Estimates, from a fitted model

# ML-estimated thermal conductivity k [W/(cm K)]; ML-estimated compression modulus [gigapascals]; ML-estimated Debye temperature Θ_D [K]
Ba3Sc0.18NbAl2.82Si2O14: 0.020, 102, 473
Cd0.61Mn0.39Te (cadmium manganese telluride): 0.015, 36.9, 157
HoAgSe2: 0.009, 56, 201
Li2CuBi: 0.20, 46.8, 238
Cd0.5TeHg0.5 (No. 216): 0.014, 39.2, 144
PrAgSO: 0.018, 80, 281
Li2S5 (lithium sulfide): 0.024, 20.8, 288
AlH5S2O8: 0.019, 26.7, 435
ordered Mg2Ge0.75Si0.25 (No. 225): 0.038, 54, 496
NdSbO4: 0.048, 145, 421
SSnO: 0.066, 60, 314
SrFPbBiO3: 0.011, 40.1, 214
Ni2Sb3 (nickel antimonide): 0.37, 105, 277
Mn3Ge2Te6: 0.016, 28.3, 156
CoSi0.9Br0.1: 0.13, 181, 546
Ca3GaSb3 (calcium gallium antimonide): 0.015, 41.3, 246
Sm3Tl6Ga5S15 (samarium thallium gallium sulfide): 0.0068, 37.1, 200
KSn0.56Ge0.44Br3: 0.0039, 13.8, 136
Zn0.672Ba0.168Cd0.04Mg0.12Se: 0.011, 52, 240
Zn-Ag-Bi compound ZnAgBi: 0.20, 60, 147
K2WO3: 0.033, 52, 284
SbI5: 0.0049, 8.9, 98.6
Ca4GdAl3O10 (calcium gadolinium aluminum oxide): 0.021, 123, 543
Tc3Te4Br: 0.012, 25.4, 157